Estimates for ideal, clean interfaces

- Im-3m Fe(110) on R-3m CaGa2As2(11-20): ML-estimated r2SCAN+rVV10 (remark: this method failed a lab check: work of separation) work of separation 2.4 J/m²
- Mn2Au(001) (I4/mmm)/MgF2(101) (P4_2/mnm): ML-estimated r2SCAN+rVV10 (remark: this method failed a lab check: work of separation) work of separation 0.61 J/m²
- Ni3P(110) (I-4)/ZrPtGe(001) (Pnma): ML-estimated r2SCAN+rVV10 work of separation 2.9 J/m²
- Pd3Sn(111) (Pm-3m)/NbIr3(110) (Pm-3m): ML-estimated r2SCAN+rVV10 work of separation 3.76 J/m²
- Ir(001) on B-terminated ScB2(11−21): ML-estimated r2SCAN+rVV10 (remark: this method has passed no lab check, and failed one on pairs that react) work of separation 5.89 J/m²
- Fm-3m Ir(111) on Fm-3m PbTe(111): ML-estimated r2SCAN+rVV10 (remark: this method failed a lab check: work of separation) work of separation 1.2 J/m²
- LaRhO3(001) (Pnma)/FeAs2(010) (Pnnm): ML-estimated r2SCAN+rVV10 work of separation 1.62 J/m²
- Co2FeAl(110) (Fm-3m)/BiOCl(001) (P4/nmm): ML-estimated r2SCAN+rVV10 (remark: this method failed a lab check: work of separation) work of separation 0.48 J/m²
- Co(0001) on RhSi(110): ML-estimated r2SCAN+rVV10 (remark: this method has passed no lab check, and failed one on pairs that react) work of separation 3.38 J/m²
- Bi(0001) on MgWO4(−111): ML-estimated r2SCAN+rVV10 (remark: this method failed a lab check: a work of adhesion's change between two substrates) work of separation 0.33 J/m²
- Ti6O(10-10) (P-31c)/TbHg(111) (Pm-3m): ML-estimated r2SCAN+rVV10 work of separation 3.37 J/m²
- C2/m CuAl(001) on P6/mmm YCu5(10-10): ML-estimated r2SCAN+rVV10 work of separation 2.81 J/m²
- I-4 Cu2ZnSnS4(100) on I41/a CaMoO4(001): ML-estimated r2SCAN+rVV10 work of separation 0.44 J/m²
- Fm-3m NaH(100) on I-42d ZnGeP2(100): ML-estimated r2SCAN+rVV10 work of separation 0.32 J/m²
- TaSi2(10-11) (P6_422)/Pb(111) (Fm-3m): ML-estimated r2SCAN+rVV10 work of separation 1.66 J/m²
- Cu3Au(111) (Pm-3m)/PbI2(0001) (P6_3mc): ML-estimated r2SCAN+rVV10 (remark: this method failed a lab check: work of separation) work of separation 0.43 J/m²
- Pm-3m MgPd(100) on I4/m Nb4N5(100): ML-estimated r2SCAN+rVV10 work of separation 2.29 J/m²
- Pm-3m SrTl(110) on I-42d CdGeAs2(110): ML-estimated r2SCAN+rVV10 (remark: this method failed a lab check: work of separation) work of separation 1.4 J/m²
- Tl(0001) on YSi(010): ML-estimated r2SCAN+rVV10 (remark: this method has passed no lab check, and failed one on pairs that react) work of separation 1.3 J/m²
- P42/mnm IrO2(101) on I4/mmm Sr2ZnN2(110): ML-estimated r2SCAN+rVV10 (remark: this method failed a lab check: work of separation) work of separation 2.06 J/m²
- GaN(110) (F-43m)/Mg2Ge(110) (Fm-3m): ML-estimated r2SCAN+rVV10 work of separation 2.19 J/m²
- FeP2(101) (Pnnm)/Ge(100) (Fd-3m): ML-estimated r2SCAN+rVV10 work of separation 2.1 J/m²
- CaCl2(010) (Pnnm)/Sn2S3(001) (Pnma): ML-estimated r2SCAN+rVV10 work of separation 0.2 J/m²
- MoN(10-11) (P6_3mc)/WC(10-10) (P-6m2): ML-estimated r2SCAN+rVV10 work of separation 4.3 J/m²
- I-42d CdGeAs2(101) on C2/m Ga2O3(100): ML-estimated r2SCAN+rVV10 work of separation 0.35 J/m²
- I-4 Ni3P(100) on Fm-3m TiC(100): ML-estimated r2SCAN+rVV10 work of separation 3.14 J/m²
- VB2(10-11) (P6/mmm)/NiS(11-20) (R3m): ML-estimated r2SCAN+rVV10 work of separation 1.97 J/m²
- CuAu(101) on YVO4(100): ML-estimated r2SCAN+rVV10 (remark: this method failed a lab check: a work of adhesion's change between two substrates) work of separation 0.68 J/m²
- TaB2(10-11) (P6/mmm)/Hf2S(0001) (P6_3/mmc): ML-estimated r2SCAN+rVV10 work of separation 4.4 J/m²
- Au(110) (Fm-3m)/FeAs2(101) (Pnnm): ML-estimated r2SCAN+rVV10 (remark: this method failed a lab check: work of separation) work of separation 1.93 J/m²
- I41/amd YSi2(001) on I213 Hg3S2Cl2(100): ML-estimated r2SCAN+rVV10 (remark: this method failed a lab check: work of separation) work of separation 0.89 J/m²
- NaF(100) (Fm-3m)/RbLuSe2(11-20) (R-3m): ML-estimated r2SCAN+rVV10 work of separation 0.44 J/m²